These calculated values have been blurred a little, so none is exact

formula & space group & system & functional & remark & result \\
\hline
GaN & - & Al atom at an interstitial site with charge +3, wurtzite & approximate HSE06 & - & long-range migration barrier (within the (0 0 1) plane) 0.95 eV \\
Cu & Fm-3m & Ta_Cu-V_Cu pair, fcc & approximate r2SCAN & - & migration energy (in all three dimensions) 1 eV \\
Ti & - & F atom at an interstitial site, hcp & approximate r2SCAN & - & activation energy for migration (in all three dimensions) 1.49 eV \\
LaAlO3 & R-3c & Ni atom at an interstitial site carrying total charge +1, rhombohedral, unpaired electrons: 1 & approximate r2SCAN & - & migration energy (in all three dimensions) 1.99 eV \\
GeO2 & P42/mnm & interstitial Mn diffusion, rutile, charge +3, unpaired electrons: 4 & approximate HSE06 & - & migration enthalpy (along [0 0 1]) 0.41 eV \\
Ru & P63/mmc & Co migration by the vacancy mechanism, hcp, on Ru's site, paired with a vacancy of Ru & approximate r2SCAN & - & diffusion barrier (in all three dimensions) 1.66 eV \\
Al2O3 & - & +4 state of Si_i, corundum & approximate HSE06 & r2SCAN's barrier changed by +0.51 eV from the smaller supercell to the larger, so it may not be converged in the cell's size & hopping barrier for long-range diffusion (in all three dimensions) 3.31 eV \\
InP & F-43m & Cl migration by the interstitial mechanism, zinc-blende, charge -1 & approximate HSE06 & - & migration barrier (in all three dimensions) 0.92 eV \\